ML estimates for possibly hypothetical materials

ML-r2SCAN+rVV10 run on SnSe4 glass (remark: a learned potential made the glass) finished: formation energy = -0.12 eV atom⁻¹
ML-r2SCAN+rVV10 run on Hf15.6Ta9.1Sc4.2Si3.6O67.5 glass (remark: a learned potential made the glass) finished: formation energy = -3.44 eV atom⁻¹
ML-r2SCAN+rVV10 run on Ti20.3Ba9.6Ta5.7O64.4 glass (remark: a learned potential made the glass) finished: formation energy = -3.34 eV atom⁻¹
ML-r2SCAN+rVV10 run on Hf25.8Sc4.9La4.2O65.2 glass (remark: a learned potential made the glass) finished: formation energy = -3.77 eV atom⁻¹
ML-r2SCAN+rVV10 run on Zr24.1Bi6.9Ti3.4O65.5 glass (remark: a learned potential made the glass) finished: formation energy = -3.23 eV atom⁻¹
ML-r2SCAN+rVV10 run on Ga18.3Zr13.2Ti4Al1.1O63.4 glass (remark: a learned potential made the glass) finished: formation energy = -2.85 eV atom⁻¹
ML-r2SCAN+rVV10 run on Si23.3Y9.2Al1.4La1.4O64.7 glass (remark: a learned potential made the glass) finished: formation energy = -3.25 eV atom⁻¹
ML-r2SCAN+rVV10 run on amorphous Ga93H7 at 3.318 g/cm³ (remark: a learned potential made the glass) finished: formation energy = 0.26 eV atom⁻¹
ML-r2SCAN+rVV10 run on AgInTe glass (atomic ratio Ag:In:Te = 12:11:77) (remark: a learned potential made the glass) finished: formation energy = -0.02 eV atom⁻¹
ML-r2SCAN+rVV10 run on amorphous Al59Hf41 oxynitride with 72% N (remark: a learned potential made the glass) finished: formation energy = -2.01 eV atom⁻¹
ML-r²SCAN run on NbCoNi glass (atomic ratio Nb:Co:Ni = 69:27:4) (remark: a learned potential made the glass) finished: formation energy = 0.10 eV atom⁻¹
ML-r2SCAN+rVV10 run on Zr16.2Hf11.9Pb7.9O64 glass (remark: a learned potential made the glass) finished: formation energy = -3.29 eV atom⁻¹